Task: estimate the ML-r2SCAN with hybrid band edges result for an Y0.7Si0.3O1.41N0.16 gate dielectric on 4H-SiC (remark: a learned potential made the glass; this method failed a lab check).
Answer: conduction-band edge of the insulator above that of the semiconductor 0.93 eV

Q: What does ML-r2SCAN give for LuNbO4 (I4_1/a) (temp. 300 K)?
A: The phonon thermal conductivity of the isotopically pure crystal is 4.0 W/m·K.

Task: estimate the ML-r2SCAN result for TaAuZn(10-10) surface (P6_3/mmc).
Answer: workfunction 4.97 eV

Task: estimate the ML-r2SCAN+rVV10 with HSE06 band edges result for 1L-GeSe on an Ir(100) electrode (remark: this method failed a lab check).
Answer: n-SBH 0.72 eV